* SrNb2O3(AsO4)2 [R-3m], (0001) surface: ML-r²SCAN ionization potential 5.77 eV
* melt-quenched amorphous Hf0.67Al0.33O0.73N0.73: ML-r2SCAN with HSE06's shift (remark: a learned potential made the glass; this method failed a lab check) predicted Tauc gap 3.47 eV
* ScY3Sb4 [Pm-3m, #221], (221) surface: ML-r2SCAN+rVV10 surface energy 1.06 J/m2
* Cd4Sb3TeP2 [P21/c]: ML-r²SCAN electron effective mass 0.153 m_e
* TaScHfTeSe [P21/m, #11]: ML-r²SCAN plasma frequency 2.44 eV
* P4/mbm V3B2(100) on Pnma BaCu2Se2(101): ML-r2SCAN+rVV10 with HSE06 band edges (remark: this method failed a lab check) electron barrier 0.63 eV
* GaAl7Mg4Si4C12 [C2, #5]: ML-GW (G0W0 from r2SCAN) predicted band gap 2.70 eV
* Cs2LiYCl6 (CLYC) [Fm-3m, #225]: ML-r2SCAN+rVV10 bulk modulus 26.2 GPa